Approximate values: calculated results with some random noise added.

The approximate HSE06+SOC prediction for the hole barrier from Zn0.5625Mg0.4375Se into Hg0.625Zn0.375Se of Zn0.5625Mg0.4375Se/Hg0.625Zn0.375Se on InP(001) is -0.5 eV.
For the Mg0.1875Zn0.8125Se–GaAs heterointerface on GaAs(110), the hole barrier from Zn0.8125Mg0.1875Se into GaAs at the approximate HSE06+SOC level of theory is -1.08 eV.
Approximate HSE06+SOC hole barrier from AlAs0.25P0.75 into In0.3125Al0.6875P for the AlP0.75As0.25–Al0.6875In0.3125P heterointerface on GaAs(001): 0.1 eV.
The short answer is that the approximate dielectric-dependent hybrid+SOC hole barrier from Ba0.5Sr0.5Sn0.5Ti0.5O3 into KNbO3 for Ba0.5Sr0.5Sn0.5Ti0.5O3/KNbO3 on SrTiO3(001) is 0.1 eV.
The entry for In0.25Al0.75P/AlAs0.1875P0.8125 on GaAs(110) records the approximate HSE06+SOC hole barrier from In0.25Al0.75P into AlAs0.1875P0.8125 as -0.14 eV.
The approximate HSE06+SOC functional places the hole barrier from Al0.5Ga0.5As0.625Sb0.375 into MgS0.3125Se0.4375Te0.25 for Al0.5Ga0.5As0.625Sb0.375/MgS0.3125Se0.4375Te0.25 on InP(110) at about 1.52 eV.
In the approximate dielectric-dependent hybrid+SOC description of the PbSnO3–BaGe0.5Zr0.5O3 heterointerface on PbSnO3(001), the hole barrier from PbSnO3 into BaZr0.5Ge0.5O3 is about 0.62 eV.
Next is the KSb0.25Nb0.75O3–BaTiO3 heterointerface on SrTiO3(001), where approximate dielectric-dependent hybrid+SOC puts the hole barrier from KNb0.75Sb0.25O3 into BaTiO3 at -0.43 eV.
Approximate HSE06+SOC predicts the hole barrier from Al0.75Ga0.25P into Al0.9375Ga0.0625P for the Ga0.25Al0.75P–Ga0.0625Al0.9375P heterointerface on GaP(110) to be about -0.1 eV.
The approximate HSE06+SOC number for the hole barrier from Al0.75Ga0.25As0.3125Sb0.6875 into InAs0.875Sb0.125 of the Al0.75Ga0.25As0.3125Sb0.6875–InSb0.125As0.875 heterointerface on InP0.6875Sb0.3125(001) is 0.03 eV.
Evaluating the hole barrier from MgS0.875Te0.125 into InP for the MgTe0.125S0.875–InP heterointerface on InP(110) with approximate HSE06+SOC gives -0.87 eV.
For the Al0.5625In0.4375As–Ga0.375In0.625As heterointerface on InP(110), the hole barrier from In0.4375Al0.5625As into In0.625Ga0.375As at the approximate HSE06+SOC level of theory is -0.23 eV.
Q: What is the approximate HSE06+SOC hole barrier from Cd0.4375Mg0.5625Se into CdS0.9375Te0.0625 for the Mg0.5625Cd0.4375Se–CdTe0.0625S0.9375 heterointerface on InP(001)? A: 0.00 eV.
